ML estimates for real and hypothetical materials:

Q: What does ML-PBEsol give for Al7Si7Ni9SnPb7 (No. 8)?
A: The ΔEf is -0.28 eV per atom.

Task: estimate the ML-r2SCAN result for Ba2Sr2Ho6O13 (I-4m2).
Answer: ΔEf -3.57 eV per atom